Surrogate-model predictions

Task: estimate the ML-estimated HSE06 result for Zr_Si–V_Si pair in charge state -2 in SiC (4H).
Answer: energy barrier for diffusion (excluding formation) 3.91 eV

Task: estimate the estimated HSE06 result for an interstitial Li atom directly beside F at an interstitial site in baddeleyite-type HfO2 (remark: shallow levels aren't counted).
Answer: ε(0/-2) − E_V 5.68 eV

Task: estimate the ML-predicted HSE06 result for C on O's site next to Te on O's site in HfZrO4 (Pc) (an ordered alloy).
Answer: Fermi-level-dependent binding energy at the conduction band's bottom -0.03 eV

Q: What does ML-predicted HSE06 give for a nearest-neighbor pair of an extra, interstitial O atom and Pd in place of one C atom in C (Fd-3m)?
A: The complex binding energy for total charge +2 is 2.42 eV.

Task: estimate the ML-estimated HSE06 result for substitutional B on the Be site and B occupying one Be site on neighbouring sites in wurtzite BeO (P63mc) (remark: shallow levels aren't counted).
Answer: -2/-3 charge-state transition energy above the VBM 8.42 eV

Task: estimate the ML-predicted HSE06 result for Si on the N sublattice and Br substituting for N side by side in bulk hexagonal BN.
Answer: binding energy (positive if they attract) (Br_N(+2) + Si_N(0) → Br_N–Si_N(+2)) 0.57 eV

Q: What does ML-estimated HSE06 give for a complex of a C atom occupying a N site and substitutional P on the N sublattice in wurtzite AlN?
A: The binding energy of the pair in charge state +3 is 1.6 eV.

Q: What does ML-predicted HSE06 give for a nearest-neighbor pair of an extra, interstitial Fe atom and a F atom occupying an O site in rock-salt MgO (remark: shallow levels aren't counted)?
A: The transition level above valence band (0/-1) is 6.52 eV.

Task: estimate the estimated HSE06 result for a complex of Y on the Al sublattice and the Li-on-Al substitution at nearest-neighbour separation in sapphire (Al2O3).
Answer: energy released by the reaction Li_Al(+1) + Y_Al(+1) → Li_Al–Y_Al(+2) 0.67 eV

Q: What does surrogate HSE06 give for the F_Sb-O_i complex in zinc-blende GaSb (F-43m)?
A: The binding energy evaluated at mid-gap is 0.9 eV.

Q: What does ML-estimated HSE06 give for the Zn-on-La substitution with substitutional Al on the La site as its nearest neighbour in hexagonal La2O3 (remark: shallow levels aren't counted)?
A: The distance of the 0/-1 level below the conduction band is 4.38 eV.

Task: estimate the surrogate HSE06 result for Re on Si's site next to interstitial K in c-Si.
Answer: binding energy, neutral complex from neutral partners 0.41 eV